Estimates for ideal, clean interfaces

{"compound": "CdSe(110) (F4̄3m) deposited on CdZnTe₂(100) (P4̄m2) [zincblende (110)]", "method": "ML-predicted r²SCAN+rVV10", "W_sep [J/m²]": 0.87}
{"compound": "Au(110) (Fm3̄m) deposited on TlF(100) (Pbcm)", "method": "ML-predicted r²SCAN+rVV10", "remark": "this method failed a lab check: work of separation", "W_sep [J/m²]": 0.73}
{"compound": "Na(110) (Im3̄m) deposited on TiSe₂(0001) (P3̄m1)", "method": "ML-predicted r²SCAN+rVV10", "W_sep [J/m²]": 1.19}
{"compound": "BaSnF₆(011̄2) (R3̄) deposited on ScF₃(110) (Pm3̄m)", "method": "ML-predicted r²SCAN+rVV10", "W_sep [J/m²]": 0.9}
{"compound": "CoAl(110) (Pm3̄m) deposited on AuZn(110) (Pm3̄m)", "method": "ML-predicted r²SCAN+rVV10", "W_sep [J/m²]": 3}
{"compound": "DyH₂(110) (Fm3̄m) deposited on CuInTe₂(110) (I4̄2d)", "method": "ML-predicted r²SCAN+rVV10", "remark": "this method failed a lab check: work of separation", "W_sep [J/m²]": 1.22}
{"compound": "YB₂(101̄1) (P6/mmm) deposited on NiB(111) (Cmcm)", "method": "ML-predicted r²SCAN+rVV10", "W_sep [J/m²]": 3.09}
{"compound": "Fm-3m LaSb(100) on Fm-3m MgO(100)", "method": "ML-predicted r²SCAN+rVV10", "remark": "this method failed a lab check: work of separation", "W_sep [J/m²]": 0.47}
{"compound": "W(111) (Im3̄m) deposited on Cs(111) (Im3̄m)", "method": "ML-predicted r²SCAN+rVV10", "W_sep [J/m²]": 0.84}
{"compound": "BiF₃(100) (Pnma) deposited on CuGaS₂(110) (I4̄2d)", "method": "ML-predicted r²SCAN+rVV10", "W_sep [J/m²]": 0.65}
{"compound": "WN(101̄0) (P6̄m2) deposited on AlInAs₂(112) (P4̄m2) [zincblende (110)]", "method": "ML-predicted r²SCAN+rVV10", "remark": "this method failed a lab check: work of separation", "W_sep [J/m²]": 0.66}
{"compound": "Cu(001)/BaO-terminated BaTiO₃(001) interface", "method": "ML-predicted r²SCAN+rVV10", "remark": "this method failed a lab check: a work of adhesion's change between two substrates", "W_sep [J/m²]": 0.68}